Surrogate-model predictions for known or invented materials (not first-principles results).

Ca3Zn3Br2O4 (P-31m), (10-11) surface by ML-r²SCAN => surface formation energy 0.5 J m⁻²
Fm-3m Li2Se(110) on R-3m RbLaS2(10-14) by ML-r2SCAN+rVV10 with HSE06 band edges => valence band discontinuity ΔEv (positive if higher in Li₂Se) 0.4 eV
ordered Ti₀.₅Zr₀.₅NI₀.₅Br₀.₅ (#3) by ML-r²SCAN => elastic shear modulus 17 GPa
Ga₈Al₄Eu₃O₂₁ (#2) by ML-r²SCAN => total (electronic + ionic) dielectric constant 12
Bi₆Co₃Mn₈O₂₅ (#13) by ML-r2SCAN+U => formation energy per atom -1.7 eV atom⁻¹
Ba₄CdS₅ (#119), T/K = 300 by ML-r²SCAN => lattice contribution to thermal conductivity in the isotopically pure limit 2.6 W/m·K
AuGa2Te4 (P-42m), gold–tellurium anti-site defect pair, charge: 0 by ML-r²SCAN => energy required to interchange two atoms on nearby lattice sites 1.2 eV
TiSi₃Bi (#129), (112) surface plane by an ML model of the study of adsorption in HSE06 (starting from r2SCAN+rVV10's structures) => adsorption energy E_ads of S at the HSE06 level -1.5 eV